Input parameters for CeV₁₆Rh₃: ML-estimated volume per atom = 14.43 Å³